| compound | space group | method | remark | result |
|---|---|---|---|---|
| C4DyIr6 | No. 191 | ML-r²SCAN | - | formation energy per atom -0.09 eV atom⁻¹ |
| film of P6/mmm CoSn (0001) on Pnma GeS (100) | - | ML-r2SCAN+rVV10 with HSE06 band edges | this method failed a lab check | barrier height ΦBn 0.76 eV |
| Te0.6La0.4O1.8 glass | - | ML-r2SCAN with HSE06's shift | a learned potential made the glass; this method failed a lab check | predicted E_Tauc 3.80 eV |
| interface between RuTa and a-ZrO2, with 4.5 O/nm² at the interface | - | ML-r²SCAN | a learned potential made the glass; this method failed a lab check | eWF 4.22 eV |